Rough figures, taken from calculations and perturbed at random

## monoclinic HfO2, hafnium vacancy
approximate HSE06 results
remark: v_Hf(+1) can rearrange into a lower defect; the host may rearrange around v_Hf(+1); a lower state of v_Hf(+1) may be missing; the host may rearrange around v_Hf(0)
+1/0 ionization level above the VBM: 1.04 eV